Approximate values from a learned model for materials that may not exist:

Calculations on SrCaSi4 [P-3m1] with ML-r²SCAN yield a mean interband ε″ (800–2500 nm) of 5.1.
Calculations on TiSb5 [Cmmm] with ML-r²SCAN yield a ρλ of 20.9 ×10⁻¹⁶ Ω m².
With ML-r²SCAN, we obtain for RaSi [P2/m] a C12 of 17 GPa.
Calculations on PbRh4Sn6 [I-42m] with ML-r²SCAN yield a Poisson's ratio ν of 0.310.
Calculations on C13H10N4O4 [P-1] with ML-r2SCAN+rVV10 shifted to the HSE06 gap yield an absorption coefficient at 589 nm from direct transitions of 0.0 per μm.
With ML-r2SCAN+rVV10, we obtain for CoSb3Y2 [Pnma] an electronic density of states at the Fermi level N(EF) of 0.307 per eV per atom.
Calculations on AgCoHf3 [C2/m] with ML-r²SCAN yield a largest local spin moment inside an integration sphere of 0.84 μB.
Calculations on CeF6KNa [P-3] with ML-r²SCAN yield an elastic anisotropy index Aᵁ of 0.51.